Estimates for ideal, clean interfaces

* P-3m1 Ge2Sb2Te5(0001) on P42/nmc HfO2(101): ML-r2SCAN+rVV10 work of separation 0.35 J/m²
* Im-3m Mo(110) on Ccce AuSn4(001): ML-r2SCAN+rVV10 work of separation 2.93 J/m²